monoclinic BaPb2Mn2Si4O14 (C2); ML-r2SCAN+U; highest lattice vibrational frequency 1109 cm⁻¹
orthorhombic NiTi11O24 (Pca2_1); ML-r2SCAN+U; highest lattice vibrational frequency 876 cm⁻¹
Eu2Sr2P2O (I4/mmm); ML-r2SCAN+rVV10; highest lattice vibrational frequency 428 cm⁻¹
triclinic Y4In2P7Se12S (P1); ML-r2SCAN+rVV10; highest lattice vibrational frequency 464 cm⁻¹
triclinic SbB2O4H (P1); ML-r²SCAN; highest lattice vibrational frequency 3087 cm⁻¹
monoclinic Cs2Cd2O3 (P2_1/m); ML-r²SCAN; highest lattice vibrational frequency 544 cm⁻¹
tetragonal Cd8Be3O11 (I4_1cd); ML-r²SCAN; highest lattice vibrational frequency 868 cm⁻¹
monoclinic Mg2SmNbO6 (P2_1/c); ML-r²SCAN; highest lattice vibrational frequency 800 cm⁻¹
Sr2Sn (Pnma); ML-r²SCAN; highest lattice vibrational frequency 150 cm⁻¹
orthorhombic Ti2Te3C2 (Cmmm); ML-r²SCAN; highest lattice vibrational frequency 1145 cm⁻¹
MnN2F2 (P-3m1); ML-r2SCAN+rVV10; highest lattice vibrational frequency 2449 cm⁻¹
CsAs(TiO4)2 (R-3); ML-r2SCAN+U; highest lattice vibrational frequency 950 cm⁻¹